Estimated by a model fitted to DFT

Calculations on I41md NbP(001) on top of C2/c LaNbO4(110) with ML-r2SCAN+rVV10 (remark: this method failed a lab check: work of separation) yield an interfacial work of separation of 1.59 J/m2.
Calculations on Pnma NiSi(001) on Fm-3m Ca(111) with ML-r2SCAN+rVV10 yield an interfacial work of separation of 2.43 J/m2.
With ML-r2SCAN+rVV10, we obtain for P63/mmc NbSe2(0001) on top of Pnma SrY2O4(100) (remark: this method failed a lab check: work of separation) an interfacial work of separation of 0.58 J/m2.
Calculations on Cmcm TiSi2(010) on top of Pm-3m CsPbF3(100) with ML-r2SCAN+rVV10 (remark: this method failed a lab check: work of separation) yield an interfacial work of separation of 1.46 J/m2.
With ML-r2SCAN+rVV10, we obtain for Rh(001)/TaSi2(11−21) (C40 structure) (remark: this method has passed no lab check, and failed one on pairs that react) an interfacial work of separation of 5.16 J/m2.
Calculations on P63/mmc ZrNi3(10-10) on top of Fm-3m LaH2(110) with ML-r2SCAN+rVV10 yield an interfacial work of separation of 2.1 J/m2.
With ML-r2SCAN+rVV10, we obtain for Pm-3m CuAu3(100) on top of Fm-3m TaN(100) an interfacial work of separation of 2.21 J/m2.
Calculations on Fm-3m YSb(100) on top of P-1 HfZrO4(110) [baddeleyite (110)] with ML-r2SCAN+rVV10 (remark: this method failed a lab check: work of separation) yield an interfacial work of separation of 0.95 J/m2.
With ML-r2SCAN+rVV10, we obtain for Fm-3m Au(100) on top of I4/mmm TiAl3(101) an interfacial work of separation of 3.29 J/m2.
With ML-r2SCAN+rVV10, we obtain for Fm-3m NiSi2(110) on Fd-3m ZrW2(111) an interfacial work of separation of 4.46 J/m2.
Calculations on R-3 Pd20Te7(11-20) on R-3c Zr3O(10-11) with ML-r2SCAN+rVV10 yield an interfacial work of separation of 3.66 J/m2.
Calculations on Pnma Cr3C2(001) on top of Fm-3m K2SiF6(111) with ML-r2SCAN+rVV10 (remark: this method failed a lab check: work of separation) yield an interfacial work of separation of 0.32 J/m2.